A fitted model's guesses for real and hypothetical materials (not simulated directly)

At the ML-r2SCAN level, HfVGeC (P-3m1) shows a G of 106 GPa.

According to ML-r2SCAN+rVV10, a-YS (atomic ratio Y:S = 17:83) (remark: a learned potential made the glass) has a ΔE_form of -0.6 eV per atom.